Pnma ScAlO3(001) on F-43m BAs(111)B by ML-r²SCAN+rVV10 with HSE06 band edges → valence band lineup (ScAlO3 measured from BAs) -4.33 eV
KBiS2(10-14) on an AlSb(110) substrate by ML-r²SCAN+rVV10 with HSE06 band edges → valence band lineup (KBiS2 measured from AlSb) -1.61 eV